Estimated by a model fitted to DFT

3C-SiC (F-43m), O on C's site next to Te on Si's site / estimated DFT-HSE06 / E_bind (neutral pair from neutral constituents, positive means attraction) 1.97 eV
wurtzite GaN (No. 186), Cd–Hf defect pair (Cd_Ga–Hf_Ga) / ML-DFT-HSE06 / E_bind (neutral pair from neutral constituents, positive means attraction) 3.29 eV
HfZrO4 (No. 7), Ca–F defect pair (Ca_Zr–F_O), modeled as an ordered alloy / estimated DFT-HSE06 / E_bind ((Ca_Zr-F_O)^{-3} formed from Ca_Zr^{-2} + F_O^{-1}, positive means attraction) 0.3 eV
InGaZnO4 (P2/m), F on O's site next to Mg on In's site, an ordered alloy / ML-estimated DFT-HSE06 / E_bind ((F_O-Mg_In)^{0} formed from F_O^{+1} + Mg_In^{-1}, positive means attraction) 0.62 eV
baddeleyite (ZrO2), K–Sc defect pair (K_Zr–Sc_Zr) / surrogate DFT-HSE06 / E_bind ((K_Zr-Sc_Zr)^{0} formed from K_Zr^{+1} + Sc_Zr^{-1}, positive means attraction) 0.84 eV
β-Ga2O3 (C2/m), In on Ga's site next to interstitial Fe / estimated DFT-HSE06 / E_bind (Fermi level at the host's own trapped hole's level, positive means attraction) -0.03 eV
sinoite (Si2N2O), Ge–K defect pair (Ge_Si–K_i) / ML-estimated DFT-HSE06 / E_bind (Fermi level at the conduction band minimum, positive means attraction) -0.04 eV
wurtzite AlN (P63mc), As on N's site next to S on N's site / ML-predicted DFT-HSE06 / E_bind ((As_N-S_N)^{+1} formed from As_N^{0} + S_N^{+1}, positive means attraction) -0.03 eV
corundum (Al2O3), Cd–Ge defect pair (Cd_Al–Ge_Al) / surrogate DFT-HSE06 / E_bind ((Cd_Al-Ge_Al)^{-4} formed from Cd_Al^{-1} + Ge_Al^{-3}, positive means attraction) -0.81 eV
cubic InP (No. 216), B–Ga defect pair (B_In–Ga_P) / ML-estimated DFT-HSE06 / E_bind (neutral pair from neutral constituents, positive means attraction) 0.68 eV
bixbyite In2O3 (Ia-3), N on O's site next to Ta on In's site / surrogate DFT-HSE06 / E_bind ((N_O-Ta_In)^{+3} formed from N_O^{+1} + Ta_In^{+2}, positive means attraction) -0.27 eV
wurtzite ZnO (No. 186), vacancy–K defect pair (V_O–K_i) / estimated DFT-HSE06 / E_bind (neutral pair from neutral constituents, positive means attraction) 0.17 eV
ferroelectric orthorhombic HfO2, Si–W defect pair (Si_O–W_Hf) / ML-estimated DFT-HSE06 / E_bind ((Si_O-W_Hf)^{-1} formed from Si_O^{-2} + W_Hf^{+1}, positive means attraction) 2.18 eV
diamond cubic Si (No. 227), Be–Li defect pair (Be_Si–Li_i) / ML-predicted DFT-HSE06 / E_bind (neutral pair from neutral constituents, positive means attraction) 2.13 eV
alpha-quartz SiO2 (P3221), S on O's site next to Y on Si's site / estimated DFT-HSE06 / E_bind (Fermi level at the conduction band minimum, positive means attraction) 0.52 eV
2H-WS2 (P63/mmc), Ca on W's site next to a vacancy of W / ML-predicted DFT-HSE06 / E_bind (neutral pair from neutral constituents, positive means attraction) 2.49 eV